Output of a DFT surrogate for known or invented materials

Zr4Mo8As6C3N3 (P4/mmm) by ML-r2SCAN -> E_form -0.66 eV/atom
amorphous ZrO2–HfV interface, with 2 O/nm² at the interface by ML-r2SCAN (remark: a learned potential made the glass) -> unrelaxed work of adhesion 4.27 J m⁻²
amorphous HfAlZrNbON (23.7 at.% Hf, 7.7 at.% Al, 4.2 at.% Zr, 2.7 at.% Nb, 37 at.% O and 24.7 at.% N) by ML-r2SCAN with HSE06's shift (remark: a learned potential made the glass; this method failed a lab check) -> estimated Tauc-plot optical bandgap 3.30 eV
Y7TcIr8O28 (P1), (011) facet by ML-r2SCAN -> γ_surf 1.56 J m⁻²
Ta2Si/BAs(001) Schottky junction by ML-r2SCAN with HSE06 band edges (remark: this method failed a lab check) -> barrier height Φ_Bn 1.18 eV
BaLa2MoO6 (I-4) by ML-HSE06 -> estimated band gap 1.83 eV
ZrSi2(001) [Cmcm]/TbN(100) [Fm-3m] by ML-r2SCAN+rVV10 (remark: this method failed a lab check) -> interface separation energy 1.53 J m⁻²
ZrNI homobilayer by ML-r2SCAN+rVV10 (remark: this method failed a lab check) -> separation work 0.261 J m⁻²